Machine-learning estimates, not calculations

crystal; method; remark; work of separation [J/m^2]
MnS(100) [Fm-3m] with a CdO(100) [Fm-3m] overlayer; ML-estimated r2SCAN+rVV10; -; 0.9
GaN(0001)A [P63mc] with a Zr3Al3C5(0001) [P63/mmc] overlayer; ML-estimated r2SCAN+rVV10; this method failed a lab check: work of separation; 4.5
MgSe2(100) [Pa-3] with a Pd13Te3(100) [Fd-3m] overlayer; ML-estimated r2SCAN+rVV10; this method failed a lab check: work of separation; 1.5
Li(110) [Im-3m] with a Bi2Ru2O7(111) [Fd-3m] overlayer; ML-estimated r2SCAN+rVV10; -; 3.2
CuInSe2(110) [I-42d] with a NdZn(110) [Pm-3m] overlayer; ML-estimated r2SCAN+rVV10; this method failed a lab check: work of separation; 1.7
Nb3Si2(110) [P4/mbm] with a Pd(100) [Fm-3m] overlayer; ML-estimated r2SCAN+rVV10; -; 5.1
BaAgSb(0001) [P63/mmc] with a Sr2Ge(010) [Pnma] overlayer; ML-estimated r2SCAN+rVV10; -; 0.8
TiC(100) [Fm-3m] with a Sr2Ru3O10(100) [C2/m] overlayer; ML-estimated r2SCAN+rVV10; -; 1
Ag2SiS3(001) [P21/c] with a Nb4N5(001) [I4/m] overlayer; ML-estimated r2SCAN+rVV10; this method failed a lab check: work of separation; 0.9
Pb(100) [Fm-3m] with a ZrH2(101) [I4/mmm] overlayer; ML-estimated r2SCAN+rVV10; -; 1.3
PtSn2(110) [Fm-3m] with a NiSi2(110) [Fm-3m] overlayer; ML-estimated r2SCAN+rVV10; -; 1.4
ErAuSn(110) [F-43m] with a NbB2(10-11) [P6/mmm] overlayer; ML-estimated r2SCAN+rVV10; this method failed a lab check: work of separation; 2.3
P63mc InN(11-20) on Ibam Na3AgO2(110); ML-estimated r2SCAN+rVV10; -; 1.3
MoB2(10-14) [R-3m] with a VP(10-10) [P63/mmc] overlayer; ML-estimated r2SCAN+rVV10; -; 2.6
OsP2(010) [Pnnm] with a Mo3Si(100) [Pm-3n] overlayer; ML-estimated r2SCAN+rVV10; this method failed a lab check: work of separation; 3.7
BN(0001) [P63/mmc] with a NbN(10-12) [P-6m2] overlayer; ML-estimated r2SCAN+rVV10; this method failed a lab check: work of separation; 0.9
Ru5Si3(010) [Pbam] with a Pt2Si(101) [I4/mmm] overlayer; ML-estimated r2SCAN+rVV10; -; 3.1
RuTe2(110) [Pa-3] with an IrO2(100) [P42/mnm] overlayer; ML-estimated r2SCAN+rVV10; this method failed a lab check: work of separation; 1.7
Pnnm CuSe2(101) on Pm-3m FeCo(110); ML-estimated r2SCAN+rVV10; -; 2.6
P42/mnm RuO2(100) on Cmcm LaRh(010); ML-estimated r2SCAN+rVV10; -; 2.6
CuAu(101) deposited on Sr-terminated cubic perovskite-type SrMoO3(001); ML-estimated r2SCAN+rVV10; this method has passed no lab check, and failed one on pairs that react; 1.3
P-3m1 Hf2N2S(01-11) on P-3m1 MgI2(0001); ML-estimated r2SCAN+rVV10; -; 0.2
CoSn2(101) [I4/mcm] with a Ti6O(0001) [P-31c] overlayer; ML-estimated r2SCAN+rVV10; -; 3.4
XeF3(10-1) [P21/c] with a C(0001) [P63/mmc] overlayer; ML-estimated r2SCAN+rVV10; this method failed a lab check: work of separation; 0.2
AlP(100) [F-43m] with a LaCu2(10-11) [P6/mmm] overlayer; ML-estimated r2SCAN+rVV10; this method failed a lab check: work of separation; 2.1
K(100) [Im-3m] with an AcH2(111) [Fm-3m] overlayer; ML-estimated r2SCAN+rVV10; -; 0.4
LaBr3(11-20) [P63/m] with a Ca3PN(110) [Pm-3m] overlayer; ML-estimated r2SCAN+rVV10; -; 0.6
NbIr(100) [P4/mmm] with a Ta2B(001) [I4/mcm] overlayer; ML-estimated r2SCAN+rVV10; -; 5.8
HoS(100) [Fm-3m] with a CoSn2(110) [I4/mcm] overlayer; ML-estimated r2SCAN+rVV10; -; 1.4
Fd-3m Fe3O4(100) on Fm-3m Co2FeAl(110); ML-estimated r2SCAN+rVV10; -; 2.4
SnSb2Te4(0001) [R-3m] with a Ti5Si3(0001) [P63/mcm] overlayer; ML-estimated r2SCAN+rVV10; this method failed a lab check: work of separation; 2.2
Fm-3m Li2Se(110) on Fm-3m Rb2O(110); ML-estimated r2SCAN+rVV10; -; 0.7